Predictions of a model fitted to DFT (not first-principles results).

KBa2GaO4 (space group Pnma), (301) surface, from the bulk band edges / ML-HSE06 hybrid DFT / IP 4.78 eV
F6MgPd(0001) surface (space group R-3, No. 148), from the bulk band edges / ML-HSE06 hybrid DFT / IP 11.82 eV
ordered ZnBaSb0.5P1.5(001) surface (space group C2, No. 5), from the bulk band edges / ML-r²SCAN+rVV10 / IP 3.07 eV
BaCaV2O7 (space group Pnma), (101) surface, from the bulk band edges / ML-HSE06 hybrid DFT / IP 8.10 eV
AsBiHfO6(100) surface (space group P42nm, No. 102), from the bulk band edges / ML-r²SCAN+U / IP 6.80 eV
NiCo2(SeO3)2Cl2 (space group P-1), (1-10) surface, from the bulk band edges / ML-r2SCAN meta-GGA / IP 6.59 eV
C14H16NiFe6S2(010) surface (space group Cmc21, No. 36), from the bulk band edges / ML-HSE06 hybrid DFT / IP 4.68 eV
MoO6SiSr(0001) surface (space group P312, No. 149), from the bulk band edges / ML-r2SCAN meta-GGA / IP 4.38 eV
La4P2Se3 (space group Pnnm), (111) surface, from the bulk band edges / ML-r2SCAN meta-GGA / IP 4.19 eV
ZnC4N6 (space group Pnma), (001) surface, from the bulk band edges / ML-HSE06 hybrid DFT / IP 8.09 eV
sodium metaphosphate(10-1) surface (space group P-1, No. 2), from the bulk band edges / ML-HSE06 hybrid DFT / IP 8.11 eV
BaIn2Se4(111) surface (space group Cccm, No. 66), from the bulk band edges / ML-HSE06 hybrid DFT / IP 6.22 eV
BaCuS3Tm(011) surface (space group P21/m, No. 11), from the bulk band edges / ML-r²SCAN+rVV10 (remark: 4f levels left out) / IP 4.83 eV
HoMgS2(100) surface (space group C2/c, No. 15), from the bulk band edges / ML-HSE06 hybrid DFT (remark: 4f levels left out) / IP 3.57 eV
MnO3Ra(01-12) surface (space group R-3m, No. 166), from the bulk band edges / ML-r²SCAN+U / IP 4.68 eV
B2CaLa2O7(001) surface (space group I4/mmm, No. 139), from the bulk band edges / ML-HSE06 hybrid DFT / IP 5.40 eV
C12H6Cl4(100) surface (space group C2/c, No. 15), from the bulk band edges / ML-r²SCAN+rVV10 / IP 5.77 eV
CrO6W(100) surface (space group P21/c, No. 14), from the bulk band edges / ML-HSE06 hybrid DFT / IP 9.51 eV
vigezzite (calcium metaniobate), (100) surface plane, from the bulk band edges / ML-r2SCAN meta-GGA / IP 7.70 eV
Ca2GdInSe4 (space group P2/m), (111) surface, from the bulk band edges / ML-r²SCAN+rVV10 / IP 3.49 eV
C4CdN4Pd(111) surface (space group P42/mcm, No. 132), from the bulk band edges / ML-r2SCAN meta-GGA / IP 7.40 eV
FeMgO6Ta(0001) surface (space group P-31c, No. 163), from the bulk band edges / ML-HSE06 hybrid DFT / IP 9.13 eV
AuFO(11-1) surface (space group P21/c, No. 14), from the bulk band edges / ML-HSE06 hybrid DFT / IP 8.84 eV
rubidium hexabromostannate(IV) (space group P21/c, No. 14), (10-2) surface plane, from the bulk band edges / ML-r²SCAN+rVV10 / IP 6.76 eV